Crystal, Symmetry, Functional, Intrinsic resistivity at 300 K [μΩ cm]
SbTe, P6_3/mmc, ML-DFT (PBEsol), 30.9
YZr2As3, Immm, ML-DFT (r2SCAN), 25.5
MnRhSb, F-43m, ML-DFT (PBEsol), 24.7
Sr2AgZnN, P2_1/m, ML-DFT (r2SCAN), 39.6
YMgZr3N5, C2/m, ML-DFT (r2SCAN), 27.4
Ru2CrAl, Fm-3m, ML-DFT (r2SCAN), 33.3
LiPdAg2, I-43m, ML-DFT (r2SCAN), 3.96
Pd5AgP, P4/mmm, ML-DFT (r2SCAN), 9.2